Neural-network predictions for real and hypothetical materials

We ran an ML model of a dielectric-dependent hybrid with spin–orbit coupling on Sr0.5Pb0.5ZrO3/BiInO3 on LaScO3(001) (remark: this method failed a lab check) and found that its valence band discontinuity ΔEv (positive if higher in the first layer) is 0.06 eV.
When amorphous 85.9TiO2-8.7Y2O3-5.4CaO (mol%) is calculated with ML-r2SCAN with HSE06's shift (remark: a learned potential made the glass; this method failed a lab check), the estimated Tauc gap is 4.15 eV.
We ran ML-DD-RSH-CAM on interstitial Li in SiTiO4 in I41/a (remark: further charges may be stable) and found that its (1+/0) charge transition level above the VBM is 4.24 eV.
We ran ML-r2SCAN+rVV10 on amorphous 31Al2O3-40.8SiO2-9.9B2O3-18.3BaO (mol%) (remark: a learned potential made the glass) and found that its ρ is 3.01 g/cm3.